Calculated results with some random noise added

{"compound": "polar orthorhombic HfO2", "system": "Si_Hf-Ti_Hf pair", "method": "approximate HSE06", "neutral binding energy [eV]": 1}